RhAlTa2N2O5 (R-3m)
functional: ML-r²SCAN
hole mass: 1.63 m_0

CsGaBr3 (P21/c)
functional: ML-r2SCAN+rVV10
hole mass: 4.5 m_0